Estimated by a model fitted to DFT

compound; space group; case; method; remark; result
monoclinic HfO2; P21/c; Al on Hf's site next to interstitial Cu; surrogate HSE06; shallow levels aren't counted; (0/2−) CTL above the VBM 5.15 eV
3C-SiC; -; O–Cr complex (Oᵢ–Crᵢ); estimated HSE06; -; binding energy of the complex (isolated defects minus complex) for neutral defects 0.94 eV